Formula, Symmetry, Case, Method, Remark, Result
Th(SeO3)2, P21/c, -, ML-DFT (r2SCAN), -, electron effective mass m* 4.3 m0
"PtBi/Si (100), with Sr segregated at the interface", -, -, ML-DFT (r2SCAN), -, interface energy -0.28 J m⁻²
SiO2 (001) (α-cristobalite structure)–Pb (001) interface, -, -, ML-r2SCAN+rVV10 with HSE06 band edges, -, φ_Bn 3.25 eV
Ba5Sr5Li2AlZnAu2, P-42m, -, ML-DFT (r2SCAN), -, G-modulus 8.9 GPa
Ta3V3Cr4Si6, #62, (101) surface, ML-DFT (r2SCAN), -, surface energy per unit area 2.34 J m⁻²
junction between InxAl1−xSb (x = 0.0625) and In0.1875Ga0.8125As0.0625Sb0.9375 on a (001) InP substrate, -, -, ML-HSE06 with spin–orbit coupling, this method failed a lab check, valence-band edge of the first layer above that of the second layer -0.42 eV
CsNpSe2F, #11, V(Cs), ML-hybrid DFT (HSE06), further charges may be stable, (0/+1) donor level above the valence band 0.25 eV
Sr2HI2F, #82, -, ML-DFT (r2SCAN), -, hole effective mass 2.66 m0
C12H7F4I2VO, #2, -, ML-r2SCAN+rVV10, -, electron effective mass m* 16.4 m0
glassy 60.6SiO2-33SrO-3.7Ta2O5-2.7Sc2O3 (mol%), -, -, ML-DFT (r2SCAN), a learned potential made the glass, formation energy -3.11 eV/atom
amorphous Ti47Ta43Nb10 oxide, -, -, ML-DFT (r2SCAN), a learned potential made the glass, static relative permittivity 24.0
melt-quenched amorphous Fe40P28Co32, -, -, ML-DFT (r2SCAN), a learned potential made the glass, formation energy -0.19 eV/atom
Al5Sb3As2, Pca21, -, ML-DFT (r2SCAN), -, ε_∞ (r2SCAN) 9.5
glassy 82SiO2-18SrO (mol%), -, -, an ML model of a learned potential, -, density 2.64 g/cc
junction between GaAs and MgS1−xTex (x = 0.125) on a (001) GaAs substrate, -, -, ML-HSE06 with spin–orbit coupling, this method failed a lab check, valence-band edge of the first layer above that of the second layer 1.58 eV
glassy 69.7TiO2-24.2ZrO2-5.1SiO2-1Sc2O3 (mol%), -, -, ML-r2SCAN+rVV10, a learned potential made the glass, density 4.25 g/cc
"Fm-3m Xe(110) on F-43m ZnS(100), fit 2", -, -, ML-r2SCAN+rVV10 with HSE06 band edges, -, valence-band edge of the film above that of the substrate -2.16 eV
P4/nmm Bi2OS2(001) on C2/m As2Te3(001), -, -, ML-r2SCAN+rVV10 with HSE06 band edges, -, valence-band edge of the film above that of the substrate -0.68 eV
junction between Sr0.5Pb0.5Hf0.5Ge0.5O3 and BaxPb1−xHfO3 (x = 0.5) on a (001) BaSnO3 substrate, -, -, an ML model of a dielectric-dependent hybrid with spin–orbit coupling, this method failed a lab check, conduction-band edge of the second layer above that of the first layer -0.06 eV
Gd8Ga7BO24, #2, (01-1) surface, ML-DFT (r2SCAN), -, surface energy per unit area 1.29 J m⁻²
amorphous Si68P17B15 oxide, -, -, ML-r2SCAN+rVV10, a learned potential made the glass, formation energy -2.78 eV/atom
Ta3Tl6In3W2S19, #2, 300 K, ML-DFT (r2SCAN), -, κ_lat without phonon-isotope scattering 0.41 W/(m·K)
ErAs/CdZnTe2 (001), -, -, ML-DFT (r2SCAN), -, interface energy 0.28 J m⁻²
Rb4YLu2ScO8, P63/mmc, -, ML-r2SCAN+rVV10, -, hole effective mass 2.74 m0
glassy 40.8La2O3-40HfO2-19.2Bi2O3 (mol%), -, -, ML-r2SCAN+rVV10, a learned potential made the glass, formation energy -3.17 eV/atom
Cs4Hg3Zn3Sn2Se12, #15, -, ML-DFT (r2SCAN), -, "Tr(κ_L)/3 of the isotopically pure material at room temperature (BTE, r2SCAN functional) 0.308 W/(m·K)"
ZrNbWN5, P3, -, ML-DFT (r2SCAN), without LO-TO splitting, highest Γ-point phonon frequency 922 cm^-1
fcc Cu (111) on an anti-Ruddlesden–Popper Ca4Bi2O (001) substrate, -, -, ML-r2SCAN+rVV10 with HSE06 band edges, this method failed a lab check, φ_Bn 0.41 eV
Sr4PbTe5, #166, (11-26) surface, ML-r2SCAN+rVV10, -, surface energy per unit area 0.51 J m⁻²
Mg3BeS4, #6, "one beryllium and one magnesium atom with their lattice sites swapped, charge: 0", ML-DFT (r2SCAN), -, E_f (close antisite pair) -0.17 eV
MnCoCuP2, #51, -, ML-DFT (r2SCAN), -, Drude plasma energy ħΩ_p 2.83 eV
SnI2, P63/m, (11-20) surface, ML-r2SCAN+rVV10, -, surface energy per unit area 0.17 J m⁻²